| compound | functional | remark | density [g/cm³] |
|---|---|---|---|
| amorphous 40.8Ta<sub>2</sub>O<sub>5</sub>–59.2MgO (mol%) | ML-r2SCAN+rVV10 | a learned potential made the glass | 6.7 |